Surrogate-model predictions

Within surrogate HSE, O on C's site next to Ti on C's site in 4H-SiC (space group P63mc) is found to have a complex binding energy for Fermi level at the conduction band minimum (> 0 is attractive) of 1.41 eV.
Within surrogate HSE, the N_O–Lu_Hf center in baddeleyite-type hafnium oxide is found to have a complex binding energy for Lu_Hf⁻¹ + N_O⁻¹ -> (Lu_Hf-N_O)⁻² (> 0 is attractive) of -0.42 eV.